Neither calculated nor measured, every value below is a machine-learned model's estimate of what the named method would find. Some random noise has been added.

In surrogate HSE06, the association energy (energy released on pairing, with all species neutral) associated with a defect pair in monolayer MoS2 with O substituting for S next to an extra Sc atom on the monolayer is 1.6 eV.
According to surrogate r2SCAN, the bulk-to-interface segregation energy for ZrC on Si(110) with an extra vanadium atom between lattice sites at the interface (remark: an idealized interface) equals -1.57 eV.
In this work, the defect-pair binding energy for As occupying one Ge site paired with W substituting for Ge at nearest-neighbour distance in SiGe, ordered as zinc blende (the real alloy is random) (remark: all defects neutral) at the surrogate HSE06 level is 1.5 eV.
The surrogate HSE06 number for the binding energy (separated minus paired, all defects neutral) of the nearest-neighbour pair of the S vacancy and P occupying one W site in bulk 2H-WS2 is 1.45 eV.
